Rough figures, taken from calculations and perturbed at random.

With exchange and correlation described by approximate r2SCAN (Ansatz, on a learned potential's structure, grain ang: 16, mesh ang: 32, relaxed ang: 11), the per-defect segregation energy for the Mo Σ27(552) GB with S segregated to interstitial position 1 is about -2.47 eV.
Approximate r2SCAN (Ansatz, unrelaxed) segregation energy relative to the bulk for a substitutional gallium impurity at the a-Ti0.33(Si,Ge)0.67-on-Si0.5Ge0.5 contact (sample 2, atomic plane 1, Si site 1, first shell of 2 Ge and 2 Si): -0.21 eV.
Applied to a Mg–vacancy defect pair (Mg_Al–V_Al) in wurtzite aluminum nitride (P63mc, hexagonal) (remark: Mg_Al–v_Al can rearrange into a lower defect), approximate r²SCAN gives the (1-/2-) defect level above the top of the valence band as 2.16 eV.
For reference, the approximate r²SCAN most negative segregation energy for Te-doped Ir at 450 K is -1.5 eV.
Approximate HSE puts the metastable (1-/2-) defect level above the top of the valence band for a Ta–Y defect pair (Ta_Hf–Y_Hf) in o-hafnium oxide (Pca21, orthorhombic) at about 5.26 eV.
For the work per unit area to rigidly separate the interface of the 1L-SnS2/Y(0001) interface (remark: the sheet didn't stay whole), approximate r2SCAN+rVV10 yields about 9.5 J/m².
Method: approximate r²SCAN; property: grain boundary segregation free energy; structure: Au-doped Al at 750 K; value: -0.22 eV.
For the complex binding energy for neutral pair from neutral constituents (energy released on pairing) of C on O's site next to Ti on In's site in bixbyite In2O3 (Ia-3), approximate HSE yields 0.90 eV.
Density functional theory with approximate r2SCAN+rVV10 puts the ideal work of separation for Al3Sc(111) on molybdenum disilicide-type MoSi2(110) at 2.70 J/m².
